Estimated by a model fitted to DFT

Diffusion of the Li_C-V_C complex in 4H-SiC (-1 charge state) was studied in ML-estimated DFT-r2SCAN, where its migration barrier equals 4.19 eV.
Within ML-estimated DFT-HSE06, Ga on O's site next to S on O's site in wurtzite BeO (space group P63mc) is found to have an association energy (> 0 is attractive) for Ga_O× + S_O× -> (Ga_O-S_O)× of 1.09 eV.
Within estimated DFT-HSE06, a tungsten–oxygen defect pair (W_Al–Oᵢ) in alpha-Al₂O₃ (space group R-3c) is found to have an association energy (> 0 is attractive) for W_Al••• + Oᵢ× -> (W_Al-Oᵢ)••• of 0.09 eV.
Within ML-estimated DFT-HSE06, a fluorine–lutetium defect pair (F_N–Lu_Ga) in GaN is found to have an association energy (> 0 is attractive) for F_N•• + Lu_Ga× -> (F_N-Lu_Ga)•• of 0.43 eV.